Predictions of a model fitted to DFT for real and hypothetical materials.

formula	space group	method	remark	result
monoclinic Ag1 Rh1 Zn4	C2/m	ML-r²SCAN	-	estimated band gap Eg 0.00 eV
Ag(110) [Fm-3m]/Bi2O2Se(103) [I4/mmm] interface	-	ML-r2SCAN+rVV10	this method failed a lab check	work of separation 1.04 J/m²